Values estimated by a neural network for materials that may not exist (not calculations):

Q: What does ML-r2SCAN+rVV10 give for amorphous TaScPOx (Ta:Sc:P = 64:27:9) (remark: a learned potential made the glass)?
A: The modulus of elasticity is 94 GPa.

Task: estimate the ML-HSE06+SOC result for the junction between InAsP (P content 87.5%) and Al0.25Ga0.75As0.5Sb0.5 on In0.75Al0.25As(001) (remark: this method failed a lab check).
Answer: VBO (InAs0.125P0.875 relative to Al0.25Ga0.75As0.5Sb0.5) -0.61 eV

Q: What does ML-HSE06+SOC give for the junction between InAlP (In content 81.25%) and InAlAs (In content 62.5%) on GaSb(110) (remark: this method failed a lab check)?
A: The VBO (In0.8125Al0.1875P relative to In0.625Al0.375As) is -0.21 eV.

Task: estimate the ML-r2SCAN meta-GGA result for RhMg2LaBa (P4/mmm, #123).
Answer: G-modulus 20.8 GPa